Machine-learning estimates for known or invented materials (not simulated directly):

Formula & Symmetry & Case & Theory & Remark & Result \\
\hline
amorphous AlCH (atomic ratio Al:C:H = 31:34:35, ρ = 2.383 g/cm³) & - & - & ML-r²SCAN+rVV10 & a learned potential made the glass & Young's modulus 189 GPa \\
MgBe2Te3 & Cc & Be on Mg's site, in the growth that favours it most & ML-r²SCAN+rVV10 with HSE06 band edges & further charges may be stable & defect formation energy with EF halfway between the VBM and CBM 0.00 eV \\
Mg3In & P63/mmc & (10-10) surface & ML-DFT (r2SCAN) & - & work function Φ 3.85 eV \\
Au(111) on LaGaO3(010) (orthorhombic perovskite structure) & - & - & ML-r²SCAN+rVV10 with HSE06 band edges & - & ΦBn 3.44 eV \\
Bi2FeO5 & I41/a & (112) surface, from the bulk band edges & ML-r²SCAN+U & - & VBM depth below vacuum 5.71 eV \\
Si₀.₈₁₂₅Ge₀.₁₈₇₅/Si grown on Sn(001) & - & - & ML-HSE06 with spin–orbit coupling & this method failed a lab check & conduction band lineup (Si measured from Si₀.₈₁₂₅Ge₀.₁₈₇₅) -0.08 eV \\
amorphous K–Zn–Si–O (26 at.% K, 17.2 at.% Zn, 8.9 at.% Si and 47.9 at.% O) & - & - & ML-r²SCAN with HSE06's shift & a learned potential made the glass; this method failed a lab check & predicted Tauc gap 3.35 eV \\
rhombohedral Ba₃SrZn₂W₂O₁₂ & R3m & H interstitial defect & ML-r²SCAN with HSE06 band edges & further charges may be stable & charge-state transition level (+1/0) referenced to the VBM 3.82 eV \\